Surrogate-model predictions for real and hypothetical materials.

[ML-r2SCAN shifted to the HSE06 gap] As2LaO8Y (I-4m2, No. 119): refractive index at 589 nm (along c) = 1.9
[ML-r2SCAN+U shifted to the HSE06 gap] Dy5O12W2 (C2, No. 5): refractive index at 589 nm (along c) = 2.2